# Learned estimates of DFT results for real and hypothetical materials (not first-principles results)

formula, symmetry, system, functional, remark, result
Y₆CTe₃S₂, C2/m, -, ML-DFT-r2SCAN, -, formation energy from the elements -1.69 eV/atom
monolayer MoSSe (Se side down) on graphite, -, -, ML-r2SCAN+rVV10 with HSE06 band edges, this method failed a lab check, electron Schottky barrier 0.88 eV
"β-Ga₂O₃/β-AlGaO₃, pseudomorphic on β-Al₁.₂₅In₀.₂₅Ga₀.₅O₃(010)", -, -, an ML model of a dielectric-dependent hybrid+SOC, this method failed a lab check, ΔEv (β-Ga₂O₃ relative to β-AlGaO₃) 0.01 eV
melt-quenched amorphous indium silicon tin oxide (In₀.₅₅Si₀.₂₅Sn₀.₂O₁.₇₂₅), -, -, ML-r2SCAN+rVV10, a learned potential made the glass, density 5.71 g cm⁻³
V₆BiLuLa₄O₂₄, C2, -, ML-GW (G0W0 from r2SCAN), -, predicted energy gap 4.93 eV
V₃MoCrGeFe₂, Fmm2, -, ML-DFT-r2SCAN, -, rigidity modulus 102 GPa
RaRb₄K₃AsP₂, R-3m, temperature: 300, ML-DFT-r2SCAN, -, "average LTC at 300 K excluding isotope scattering, from r2SCAN Boltzmann transport calculations 0.48 W/mK"
SnAs2O6, Cm, -, ML-DFT-r2SCAN, -, rigidity modulus 28.6 GPa